The following values are all machine-learning estimates of the named functional's results, rather than calculations or measurements. Some random noise has been added.

For the Ag(111)/LaScO3(001) (orthorhombic perovskite type) stack with 10.7 H atoms per square nanometre between the layers (remark: this method failed a lab check: a work of adhesion's change between two substrates), the relaxed work of adhesion expected from ML-estimated r²SCAN+rVV10 is 0.7 J m⁻².
Checked the ML-estimated r²SCAN+rVV10 work of separation for Ag(111) deposited over S at an areal density of 2.9 nm^-2 on TaN-terminated Ta2N(-12-11) (ε-Fe2N type) (remark: this method has passed no lab check, and failed one on pairs that react) and got 1.55 J m⁻².
The ML-estimated r²SCAN+rVV10 functional places the film-substrate work of separation (including relaxation, with the impurity remaining on the surface where it is more stable) for WC-terminated W2C(110) (ζ-Fe2N type) coated with Ti(0001), with 13.8 atoms of H per square nanometre at the boundary (remark: this method has passed no lab check, and failed one on pairs that react) at 4.1 J m⁻².
If ML-estimated DFT (r2SCAN) is used for the Na(110)-on-SrF2(111) (fluorite type) interface carrying O at an areal density of 8.3 nm^-2 (remark: not checked against measurements), the resulting relaxed work of separation is 0.8 J m⁻².
Q: What is the ML-estimated DFT (r2SCAN) interfacial work of separation (both surfaces relaxed, impurity retained by the one that binds it more strongly) for the Pd(111)/BaO(001) (rock salt type) boundary decorated with C at 11.3 atoms per nm² (remark: not checked against measurements)? A: 1.6 J m⁻².
The short answer is that the ML-estimated r²SCAN+rVV10 relaxed work of separation (cost per unit area of detaching the film, with the impurity on the more favourable face) for the Pd(001)/O-terminated PtCoO2(0001) (delafossite type) boundary decorated with Cl at a coverage of 0.82 ML (remark: this method has passed no lab check, and failed one on pairs that react) is 0.5 J m⁻².
Applied to Cd(0001) on CaO(110) (rock salt type) with Zr at 1/2 monolayer coverage trapped beneath the film (remark: this method failed a lab check: a work of adhesion's change between two substrates), ML-estimated r²SCAN+rVV10 gives the relaxed work of adhesion as about 2.3 J m⁻².
For the Cu(111)/NaTaO3(010) (orthorhombic perovskite type) interface after the addition of 7.8e14 F atoms per square centimetre (remark: this method failed a lab check: a work of adhesion's change between two substrates), the relaxed separation work expected from ML-estimated r²SCAN+rVV10 is 0.7 J m⁻².
With the ML-estimated r²SCAN+rVV10 functional, the impurity-modified work of separation for Ag(111) bonded to TaN-terminated Ta2N(11-21) (ε-Fe2N type) with an amount of O equivalent to 0.93 ML in between (remark: this method has passed no lab check, and failed one on pairs that react) works out to 1.00 J m⁻².
The relaxed film-substrate work of separation obtained with ML-estimated r²SCAN+rVV10 for In(101) in contact with LiF(001) (rock salt type) across an interface containing 0.50 ML of Zr (remark: this method failed a lab check: a work of adhesion's change between two substrates) is 0.6 J m⁻².
In the case of an interface holding N at a coverage of 0.61 ML between Hf(0001) and HfO2(111) (baddeleyite structure) (remark: this method failed a lab check: a work of adhesion's change between two substrates), the relaxed film-substrate work of separation from ML-estimated r²SCAN+rVV10 is 2.3 J m⁻².
Based on ML-estimated DFT (r2SCAN), the relaxed separation energy per unit area for SnO2(110) (rutile type) coated with Pd(111), with 14.0 S atoms per square nanometre at the boundary (remark: not checked against measurements) is estimated at 0.37 J m⁻².
Going by ML-estimated DFT (r2SCAN), the relaxed work of separation (cost per unit area of detaching the film, with the impurity on the more favourable face) for an overlayer of Ta(110) on In2O3(110) (bixbyite structure) with a sheet density of 9.6e14 H atoms per cm² at the buried interface (remark: not checked against measurements) should be about 1.8 J m⁻².
Based on ML-estimated DFT (r2SCAN), the interfacial work of separation (both surfaces relaxed, impurity retained by the one that binds it more strongly) for the Ru(0001)/LiTaO3(10-10) (lithium niobate type) junction incorporating 1.1e15 atoms/cm² of O (remark: not checked against measurements) is estimated at 0.05 J m⁻².
